CoTaRe₂O₅ (Pm) / ML-r2SCAN+U / Poisson's ratio: 0.311
La₃Zn₇FeSiAu₁₀ (P6₃mc) / ML-DFT-r2SCAN / DOS at the Fermi level: 0.445 per eV per atom
Ni(111) on Zr-ended Zr2SnC(0001) (211 MAX structure) / ML-r2SCAN+rVV10 (remark: this method failed a lab check) / adhesion energy Wad (capped at twice the metal's surface energy): 4.68 J/m^2
ScTaC (Pmmn) / ML-DFT-r2SCAN / ρ: 8.61 g/cm³
BaCr₅ (P2₁/m) / ML-DFT-r2SCAN / Poisson's ratio: 0.219
ordered YMg₀.₅Zn₁.₅ (P6₃/mmc) / ML-DFT-r2SCAN / interband ε2 at 1 eV: 39.4
Zn₄TeO₇ (F4̄3m), T/K = 300 / ML-DFT-r2SCAN / κph with boundary scattering for 100 nm grains: 4.5 W m⁻¹ K⁻¹
Yb₂Ir₂C₃ (C2/m), (100) facet / ML-DFT-r2SCAN / isotropic surface stress f (tensile positive): 0.26 N/m